Surrogate-model predictions

According to ML-estimated HSE06, Pt at a site normally held by Si with one Mg atom in place of a host Si atom as its nearest neighbour in diamond cubic Si (Fd-3m) has a neutral-state association energy of 2.18 eV.
At the surrogate HSE06 level, a nearest-neighbor pair of a Be atom at an interstitial site and O in place of one N atom in wurtzite GaN (remark: shallow levels aren't counted) shows a E(+3/+1) − E_VBM of 2.56 eV.
At the ML-predicted HSE06 level, a nearest-neighbor pair of Te in place of one O atom and Sn at a Hf site in monoclinic HfO2 (remark: shallow levels aren't counted) shows a transition level above valence band (+8/+6) of 0.25 eV.
At the surrogate HSE06 level, Ge on Si's site next to O on Si's site in 4H-SiC (remark: shallow levels aren't counted) shows a depth of the 0/-1 level below the CBM of 0.18 eV.